At the ML-r2SCAN+rVV10 with HSE06 band edges level, a platinum atom occupying a tellurium lattice site (PtTe) in Cu2CdSiTe4 (space group I-42m) (at the allowed chemical potentials that minimize its formation energy) (remark: further charges may be stable) shows a formation energy with Fermi level at valence band top (charge 0) of 2.26 eV.

According to ML-r2SCAN with HSE06 band edges, N on O's site in ZnGeO3 (space group R-3) (in the growth that favours it most) (remark: further charges may be stable) has a formation energy with Fermi level at valence band top (charge 0) of 2.89 eV.